Compound  Symmetry  Case  Functional  Total energy change on exchanging the positions of two nearby atoms [eV]
Ca₃Nb₆O₁₁  P3̄m1, trigonal  Nb_Ca + Ca_Nb antisite pair, charge: 0  ML-r2SCAN meta-GGA  3.62
SrSi₂  Pnma, orthorhombic  Sr_Si + Si_Sr antisite pair, charge: 0  ML-r2SCAN meta-GGA  3.57
Pd₂B₂O₅  Pmma, orthorhombic  Pd_B + B_Pd antisite pair, charge: 0  ML-r2SCAN meta-GGA  3.78
Mn₅Zn₈  R3m, rhombohedral  Zn_Mn + Mn_Zn antisite pair, charge: 0  ML-r2SCAN meta-GGA  -0.09
MgAl₂SiP₄  I4̄, tetragonal  P_Si + Si_P antisite pair, charge: 0  ML-r2SCAN+rVV10  1.50
CoNiP  P6̄2m, hexagonal  Co_Ni + Ni_Co antisite pair, charge: 0  ML-r2SCAN meta-GGA  0.39
Sr5P3  P63/mcm  P and Sr on each other's sites, charge: 0  ML-r2SCAN+rVV10  5.24
CaLaCrMoO6  Pc  Mo and Ca on each other's sites, charge: 0  ML-r2SCAN+U  1.97
Hf₄NH₅  R3̄m, rhombohedral  Hf_N + N_Hf antisite pair, charge: 0  ML-r2SCAN meta-GGA  7.54
Ga₂CoPdPt₇Au₈  I4mm, tetragonal  Pd_Pt + Pt_Pd antisite pair, charge: 0  ML-r2SCAN meta-GGA  -0.15
Sr5TaRhO9  R-3m  Ta and Sr on each other's sites, charge: 0  ML-r2SCAN meta-GGA  4.39
Ac6Hg23P  Fm-3m  Ac and Hg on each other's sites, charge: 0  ML-r2SCAN meta-GGA  1.72
SrN2O4  Pnma  Sr and N on each other's sites, charge: 0  ML-r2SCAN meta-GGA  4.28
ScPd₆In  P6₃/mmc, hexagonal  Sc_Pd + Pd_Sc antisite pair, charge: 0  ML-r2SCAN meta-GGA  1.13
Sr2CuTeS5  Cmc21  Cu and Sr on each other's sites, charge: 0  ML-r2SCAN meta-GGA  1.49
In3AlN4  I-42m  Al and In on each other's sites, charge: 0  ML-r2SCAN meta-GGA  0.03
Sr₂VO₄  I4₁/acd, tetragonal  V–Sr antisite pair, charge: 0  ML-r2SCAN meta-GGA  4.85
Li₂TaF₆  I4̄2m, tetragonal  Li_Ta + Ta_Li antisite pair, charge: 0  ML-r2SCAN meta-GGA  3.26
Ta₆S  P1̄, triclinic  S_Ta + Ta_S antisite pair, charge: 0  ML-r2SCAN meta-GGA  2.50
Sc₃Al₄Fe₂  P4/nmm, tetragonal  Al_Fe + Fe_Al antisite pair, charge: 0  ML-r2SCAN meta-GGA  0.60
TmFe₂Al₆  Immm, orthorhombic  Al_Fe + Fe_Al antisite pair, charge: 0  ML-r2SCAN meta-GGA  1.15
Cr2Rh4Zn3  Im-3m  Rh and Zn on each other's sites, charge: 0  ML-r2SCAN meta-GGA  0.64
In₂MoO₅  P1, triclinic  Mo_In + In_Mo antisite pair, charge: 0  ML-r2SCAN meta-GGA  0.55
LaIrGe₃  I4mm, tetragonal  Ir_Ge + Ge_Ir antisite pair, charge: 0  ML-r2SCAN meta-GGA  1.62